Surrogate-model predictions

When Fe on Si's site next to interstitial Cu in α-quartz SiO2 is calculated with ML-HSE06, the Fermi-level-dependent binding energy at the valence band's top is -0.32 eV.

When the B-on-Si substitution adjacent to substitutional Ag on the Si site in silicon is calculated with ML-estimated HSE06 (remark: shallow levels aren't counted), the ε(0/-1) above the valence band maximum is 0.54 eV.

When the Fe_Ga-Zn_Ga pair in zinc-blende GaSb is calculated with ML-predicted HSE06, the binding energy of the complex formed via Fe_Ga(-1) + Zn_Ga(-1) → Fe_Ga–Zn_Ga(-2) is -0.25 eV.

We ran ML-HSE06 on Cd replacing a Ga atom next to Zn substituting for Ga in wurtzite GaN (remark: shallow levels aren't counted) and found that its transition level above valence band (+1/0) is 0.08 eV.

We ran ML-predicted r2SCAN on La_int [+3] in bixbyite Sc2O3 and found that its long-range migration barrier is 2.27 eV.

We ran ML-predicted r2SCAN on vacancy-mediated Br_Te (V_Te partner) with charge +3 in ZnTe (space group F-43m) (zinc-blende) and found that its activation energy for migration is 1.46 eV.

When Pd on C's site next to interstitial Fe in 3C-SiC is calculated with surrogate HSE06, the binding energy of the 0 complex is 1.85 eV.

We ran surrogate HSE06 on Be replacing an Al atom paired with a Mn atom occupying an Al site in α-Al2O3 (remark: shallow levels aren't counted) and found that its 0/-1 level relative to the VBM is 2.71 eV.

When a Cr_i interstitial beside interstitial Cr in monoclinic HfO2 is calculated with ML-predicted HSE06, the binding energy (positive if they attract) (Cr_i(-1) + Cr_i(-1) → Cr_i–Cr_i(-2)) is 0.51 eV.

When Re substituting for Ga next to a vacant As site in In0.5Ga0.5As, with In and Ga in alternate (001) planes (the real alloy is mostly random) is calculated with ML-estimated HSE06, the binding energy of the neutral pair is 0.49 eV.

We ran surrogate HSE06 on C at a site normally held by O immediately neighbouring the Mn_i defect in bixbyite In2O3 and found that its energy lowering upon pairing, C_O(+2) + Mn_i(+1) → C_O–Mn_i(+3) is 0.54 eV.

We ran surrogate HSE06 on Zn occupying one Ge site directly beside Sn substituting for Ge in germanium and found that its fixed-charge binding energy for Sn_Ge(0) + Zn_Ge(-2) → Sn_Ge–Zn_Ge(-2) is -0.08 eV.

We ran estimated HSE06 on the Ni interstitial as a nearest neighbour of an extra H atom between lattice sites in wurtzite AlN and found that its equilibrium binding energy at the valence band's top is -1.14 eV.

We ran ML-estimated HSE06 on Br on O's site next to Zn on Ti's site in anatase TiO2 (remark: shallow levels aren't counted) and found that its thermodynamic +1/-1 level above the valence band is 1.34 eV.

When a nearest-neighbor pair of a Si atom occupying an O site and F in place of one O atom in monoclinic ZrO2 (space group P21/c) is calculated with ML-estimated HSE06, the binding energy (positive if they attract) (Fermi level at the conduction band's bottom) is 0.58 eV.

When substitutional C on the Si sublattice next to a Ti atom occupying a Si site in hafnon (HfSiO4) is calculated with surrogate HSE06, the neutral binding energy is 0.32 eV.